Values estimated by a neural network.

crystal  symmetry  case  theory  result
La3Mg3ScNiO10  Cm  at 300 K  ML-r²SCAN+U  isotopically pure lattice thermal conductivity 2.5 W/(m·K)
orthorhombic BaCO3  Pnma  -  ML-r2SCAN meta-GGA  isotope-pure κph at T = 300 K, averaged over directions (BTE, r2SCAN) 2.5 W/(m·K)
monoclinic Na2HfS3  C2/m  temperature: 300 K  ML-r²SCAN+rVV10  isotopically pure lattice thermal conductivity 2.6 W/(m·K)
monoclinic Cu6B12O25  C2  temperature: 300 K  ML-r²SCAN+U  isotopically pure lattice thermal conductivity 6 W/(m·K)
orthorhombic Ba2ThS4  Pbam  -  ML-r²SCAN+rVV10  isotope-pure κph at T = 300 K, averaged over directions (BTE, r2SCAN) 3 W/(m·K)
orthorhombic Rb2Li14Zr3O14  Immm  temperature: 300 K  ML-r2SCAN meta-GGA  isotopically pure lattice thermal conductivity 3.0 W/(m·K)
Sr3HfPb4O13  Pnma  -  ML-r2SCAN meta-GGA  isotope-pure κph at T = 300 K, averaged over directions (BTE, r2SCAN) 2.9 W/(m·K)
cubic Rb2LaPuO6  Fm-3m  temperature: 300  ML-r2SCAN meta-GGA  isotope-pure κph at T = 300 K, averaged over directions (BTE, r2SCAN) 4 W/(m·K)